Values estimated by a neural network for possibly hypothetical materials (not calculations)

Calculations on the (111) C₈H₈Cl₂CuN₄O₈ surface (C2/c) with ML-DFT-r2SCAN yield a surface energy of 0.20 J/m².